Compound & Space group & Theory & Estimated VBM–CBM gap [eV] \\
\hline
AgRhO$_{2}$ & R$\bar{3}$m & an ML model of an optimally tuned hybrid with spin-orbit coupling & 1.96 \\
Ni$_{3}$Os$_{6}$Sc & Cmmm & ML-HSE06 & 0.00 \\
YGa$_{3}$O$_{6}$ & P$\bar{1}$ & ML-HSE06 & 4.61 \\
Mn$_{6}$Tl$_{9}$AgCl$_{22}$ & I4/mmm & ML-HSE06+D3 & 3.90 \\
ruthenium disulfide & Pa$\bar{3}$ & ML-GW (G0W0@HSE06) & 1.38 \\
Al$_{3}$ZnSi$_{2}$Te$_{7}$As$_{3}$ & P$\bar{1}$ & ML-G0W0 with spin-orbit coupling & 1.80 \\
K$_{2}$PuIBrCl$_{4}$ & Pm & ML-HSE06 & 1.65 \\
CdNiTiO4 & Imma & ML-HSE06 & 3.18 \\
Na$_{4}$Li$_{2}$Ca$_{3}$Mg$_{3}$F$_{18}$ & Cm & ML-HSE06 & 9.02 \\
SrLaTa$_{2}$O$_{3}$N$_{3}$ & P1 & ML-HSE06 & 2.21 \\
Al$_{2}$Ge$_{3}$N$_{4}$ & P2$_{1}$ & ML-HSE06 & 1.45 \\
SnTaF6 & P-1 & ML-HSE06 & 2.24 \\